Machine-learning estimates, not calculations

Diffusion of the I(C)-V(C) complex in 4H-SiC (+1 charge state) was studied in ML-HSE06, where its migration barrier equals 5.43 eV.

Interstitial tantalum diffusion in ordered crystalline InGaZnO4 (+2 charge state) was studied in estimated r2SCAN, where its migration barrier equals 1.12 eV.

Within surrogate HSE06, Sn on B's site next to Ti on B's site in BN in F-43m is found to have a pairing energy (Sn(B)• + Ti(B)• → (Sn(B)-Ti(B))••, energy released on pairing) of -0.65 eV.

Diffusion of the H(W)-V(W) complex in bcc W was studied in ML-predicted r2SCAN, where its migration barrier equals 1.26 eV.